# Learned estimates of DFT results for materials that may not exist (not first-principles results)

According to ML-HSE06 + spin-orbit coupling, the Ge/SiGe (Ge fraction 0.21875) heterojunction on InP(001) (remark: this method failed a lab check) has an electron barrier from the first layer into the second of -0.30 eV.
According to ML-HSE06 + spin-orbit coupling, the Hg₀.₃₁₂₅Cd₀.₄₃₇₅Mg₀.₂₅S/GaAs heterojunction on Ge(110) (remark: this method failed a lab check) has an electron barrier from the first layer into the second of 0.63 eV.
At the ML-HSE06 + spin-orbit coupling level, the InAsP (P fraction 0.625)/Al₀.₄₃₇₅Ga₀.₅₆₂₅As₀.₁₂₅Sb₀.₈₇₅ heterojunction on AlP₀.₆₂₅Sb₀.₃₇₅(001) (remark: this method failed a lab check) shows an electron barrier from the first layer into the second of 0.60 eV.
At the ML-HSE06 + spin-orbit coupling level, the GaAs/In₀.₀₆₂₅Ga₀.₉₃₇₅P₀.₃₇₅Sb₀.₆₂₅ heterojunction on In₀.₅₆₂₅Ga₀.₄₃₇₅P(110) (remark: this method failed a lab check) shows an electron barrier from the first layer into the second of 0.19 eV.